Estimates from a network trained on simulations for known or invented materials (not first-principles results)

sodium hexafluoroscandate (Na3ScF6) [P2_1/c] by ML-HSE06 hybrid DFT → predicted electronic band gap 9.54 eV
Ca2AgZn [Amm2], (001) surface by an ML model of the study of adsorption in HSE06+D4 (starting from r2SCAN's structures) → energy change on hydrogen adsorption using the HSE06 hybrid functional with Grimme's D4 dispersion -0.50 eV